1. Ni(100)/PtTe2 monolayer: ML-r2SCAN+rVV10 with HSE06 band edges (remark: this method failed a lab check) Schottky barrier height for electrons 1.0 eV